{"formula": "Sc9Bi6SeS2", "sg": "P-3", "xc": "ML-r2SCAN", "compression modulus [GPa]": 70}